Estimates, from a fitted model

For each compound: ML-estimated bulk modulus [GPa]; ML-estimated formation enthalpy [eV per atom]; ML-estimated rigidity modulus [GPa]; ML-estimated Vickers hardness [HV]; ML-estimated thermal conductivity λ [W/(cm K)]
WO = 268, -1.13, 117, 1300, 0.253
Sr2C3 [C2/m] = 58, -0.18, 20.9, 370, 0.0436
MgAl2Te4 = 32.2, -0.75, 16.5, 220, 0.0226
Zn0.84Mn0.16Se = 62, -0.86, 24.9, 160, 0.0413
RbCSF3 = 10.5, -1.85, 5.6, 78, 0.0102
Mg6P3W2N13 = 138, -0.96, 84, 1200, 0.069
MnW2 = 284, 0.07, 120, 1100, 0.180
SrFe4Ge12 = 102, -0.15, 55, 602, 0.0373
RhH (rhodium monohydride) = 224, 0.03, 71, 440, 0.432
Sn3Rh2 = 123, -0.50, 54, 571, 0.126
Ta2Cd4O9 = 146, -2.21, 49.3, 590, 0.0307
ZrSiAs2O9 = 68, -2.37, 44.5, 762, 0.0433
BaRu4Ga12 = 103, -0.39, 57, 593, 0.0358
ZrPO4 = 130, -3.13, 75, 1200, 0.062
Sc3Se4 = 66, -1.92, 39.9, 360, 0.122
RhH2O3 = 99, -0.92, 41.8, 540, 0.0487
MgGeSb2 = 49.0, -0.16, 19.7, 350, 0.065
YbFe4P12 = 150, -0.57, 113, 1200, 0.091
InCrO4 = 59, -1.78, 28.5, 619, 0.056
RbCaCl3 (rubidium calcium trichloride) = 23.7, -2.62, 12.5, 44, 0.0156
Cs3FeO2 [Pnma] = 25.2, -1.29, 9.4, 160, 0.0083
K2PbF6 = 23.9, -2.57, 11.7, 90, 0.0167
Mg5Zr3Mo3O17 = 150, -2.93, 74, 1000, 0.0386
Er4Si3 = 84, -0.83, 52, 531, 0.0189